Estimated by a model fitted to DFT

B on C's site next to Mg on Si's site in 3C-SiC (F-43m) was studied in estimated HSE06 hybrid DFT, where its pair binding energy (> 0 is attractive) for neutral defects equals 1.46 eV.